# Learned estimates of DFT results for possibly hypothetical materials (not first-principles results)

Task: estimate the ML-r²SCAN result for SnPd₂₄Pt₃Au₈ in No. 83.
Answer: plasma frequency 3.9 eV

Task: estimate the ML-r²SCAN result for Y₃FeIr₂Al₃ in No. 189.
Answer: plasma frequency 2.6 eV

Task: estimate the ML-r²SCAN result for FeCu₄Al₅ in No. 123.
Answer: plasma frequency 5.0 eV

Q: What does ML-r²SCAN give for Pd2PtAu in R-3m?
A: The plasma frequency is 6.3 eV.

Q: What does ML-r²SCAN give for MgFe₂Ir₂ in No. 129?
A: The plasma frequency is 3.5 eV.

Task: estimate the ML-r²SCAN result for GaPdPt₂In in No. 115.
Answer: plasma frequency 6.0 eV

Task: estimate the ML-r²SCAN result for Mg₂Ni₄Ga₃ in No. 12.
Answer: plasma frequency 5.0 eV

Task: estimate the ML-r²SCAN result for AlZn8InPt2Au2 in Pmmn.
Answer: plasma frequency 5.5 eV